ML estimates for possibly hypothetical materials (not calculations):

At the ML model of a dielectric-dependent hybrid with spin–orbit coupling level, the interface of β-Al0.75In0.5Ga0.75O3 with β-AlIn0.5Ga0.5O3, coherently strained to (−201)-oriented β-In0.25Ga1.75O3 (remark: this method failed a lab check) shows a hole barrier from the first layer into the second of 0.1 eV.
According to an ML model of a dielectric-dependent hybrid with spin–orbit coupling, the interface of β-Al0.75In0.25GaO3 with β-(Al0.25Ga0.75)2O3, coherently strained to (010)-oriented β-In0.25Ga1.75O3 (remark: this method failed a lab check) has a hole barrier from the first layer into the second of -0.1 eV.
According to an ML model of a dielectric-dependent hybrid with spin–orbit coupling, PbZr0.75Sn0.25O3/LaScO3 on Ba0.5Pb0.5Hf0.5Ti0.5O3(001) (remark: this method failed a lab check) has a hole barrier from the first layer into the second of 0.7 eV.
At the ML model of a dielectric-dependent hybrid with spin–orbit coupling level, the interface of β-Ga2O3 with β-(Al0.125Ga0.875)2O3, coherently strained to (001)-oriented β-In0.25Ga1.75O3 (remark: this method failed a lab check) shows a hole barrier from the first layer into the second of 0.0 eV.
According to an ML model of a dielectric-dependent hybrid with spin–orbit coupling, the interface of PbTi0.25Ge0.75O3 with NaSbO3, coherently strained to (001)-oriented La0.5Y0.5AlO3 (remark: this method failed a lab check) has a hole barrier from the first layer into the second of 2.0 eV.
At the ML model of a dielectric-dependent hybrid with spin–orbit coupling level, the interface of β-(Al0.375Ga0.625)2O3 with β-(Al0.75Ga0.25)2O3, coherently strained to (010)-oriented β-AlGaO3 (remark: this method failed a lab check) shows a hole barrier from the first layer into the second of 0.2 eV.
According to an ML model of a dielectric-dependent hybrid with spin–orbit coupling, β-In0.25Ga1.75O3/β-Al1.5In0.5O3 on β-Al0.5Ga1.5O3(010) (remark: this method failed a lab check) has a hole barrier from the first layer into the second of 0.2 eV.
At the ML model of a dielectric-dependent hybrid with spin–orbit coupling level, SrSn0.5Ti0.5O3/KTaO3 on AgSbO3(001) (remark: this method failed a lab check) shows a hole barrier from the first layer into the second of -0.1 eV.